# Learned estimates of DFT results for materials that may not exist (not simulated directly)

ScRhCuAl (space group F-43m), (110) surface
functional: ML-r2SCAN meta-GGA
work function: 3.97 eV